Learned estimates of DFT results for known or invented materials:

Task: estimate the ML-r²SCAN result for orthorhombic SrTa2TiB4 in No. 25.
Answer: lateral contraction ratio ν 0.188

Q: What does ML-r²SCAN give for monoclinic Y2C2Te in No. 15?
A: The lateral contraction ratio ν is 0.284.

Q: What does ML-r²SCAN give for tetragonal ordered Ba0.5Ca0.5CuO2 in No. 139?
A: The lateral contraction ratio ν is 0.274.

Q: What does ML-r2SCAN+rVV10 give for monoclinic In5AgTe8 in No. 5?
A: The lateral contraction ratio ν is 0.285.

Task: estimate the ML-r²SCAN result for tetragonal Cu3Ti2Hf in No. 123.
Answer: lateral contraction ratio ν 0.340

Q: What does ML-r²SCAN give for triclinic Ta3GaBi6O18 in No. 1?
A: The lateral contraction ratio ν is 0.222.

Task: estimate the ML-r²SCAN result for rhombohedral PdIrCa2C in No. 160.
Answer: lateral contraction ratio ν 0.326

Task: estimate the ML-r²SCAN result for monoclinic CaMg6P2Ir3Pt2 in No. 12.
Answer: lateral contraction ratio ν 0.307

Q: What does ML-r²SCAN give for monoclinic La24SnSbIr10O3 in No. 6?
A: The lateral contraction ratio ν is 0.339.

Task: estimate the ML-r²SCAN result for rhombohedral Ga2LiGe2 in No. 166.
Answer: lateral contraction ratio ν 0.286

Q: What does ML-r²SCAN give for rhombohedral Pt9Y4Sb5 in No. 166?
A: The lateral contraction ratio ν is 0.385.

Q: What does ML-r2SCAN+rVV10 give for hexagonal ZnSrSTe in No. 186?
A: The lateral contraction ratio ν is 0.300.

Task: estimate the ML-r²SCAN result for tetragonal In4RhY5 in No. 123.
Answer: lateral contraction ratio ν 0.325

Q: What does ML-r²SCAN give for orthorhombic BeZnS2 in No. 33?
A: The lateral contraction ratio ν is 0.258.

Task: estimate the ML-r²SCAN result for monoclinic H4Ca2MgGe2N6 in No. 12.
Answer: lateral contraction ratio ν 0.243

Task: estimate the ML-r²SCAN result for orthorhombic GaIrAg in No. 24.
Answer: lateral contraction ratio ν 0.349

Q: What does ML-r²SCAN give for orthorhombic MoTi2B2 in No. 47?
A: The lateral contraction ratio ν is 0.207.

Task: estimate the ML-r²SCAN result for rhombohedral TiBiO3 in No. 167.
Answer: lateral contraction ratio ν 0.336

Q: What does ML-r2SCAN+rVV10 give for hexagonal Cr2Ba3P3S4 in No. 173?
A: The lateral contraction ratio ν is 0.286.

Task: estimate the ML-r²SCAN result for tetragonal Zn2Cu4Zr in No. 139.
Answer: lateral contraction ratio ν 0.339

Q: What does ML-r2SCAN+rVV10 give for orthorhombic P5H5CuTe3O5 in No. 62?
A: The lateral contraction ratio ν is 0.267.

Task: estimate the ML-r2SCAN+rVV10 result for cubic In2La6NH in No. 225.
Answer: lateral contraction ratio ν 0.241

Q: What does ML-r²SCAN give for trigonal Mg2NbZr3C2 in No. 156?
A: The lateral contraction ratio ν is 0.278.

Task: estimate the ML-r²SCAN result for Y2ScCu4Ga2C2 in Immm.
Answer: lateral contraction ratio ν 0.267

Q: What does ML-r²SCAN give for hexagonal ZnPtPd in No. 186?
A: The lateral contraction ratio ν is 0.363.

Task: estimate the ML-r²SCAN result for orthorhombic NiCaGe3 in No. 65.
Answer: lateral contraction ratio ν 0.232

Task: estimate the ML-r²SCAN result for BaZnO in Cmcm.
Answer: lateral contraction ratio ν 0.298

Task: estimate the ML-r²SCAN result for PRuAs in P-62m.
Answer: lateral contraction ratio ν 0.230

Q: What does ML-r²SCAN give for triclinic Mo2Sn11V8Mg3Ba3 in No. 1?
A: The lateral contraction ratio ν is 0.235.

Q: What does ML-r²SCAN give for CaLa2ZnCo2Si5 in I4/mmm?
A: The lateral contraction ratio ν is 0.232.

Q: What does ML-r²SCAN give for monoclinic MnSb3Te16Rh4 in No. 10?
A: The lateral contraction ratio ν is 0.280.

Q: What does ML-r²SCAN give for BaAgIr2 in Cmcm?
A: The lateral contraction ratio ν is 0.331.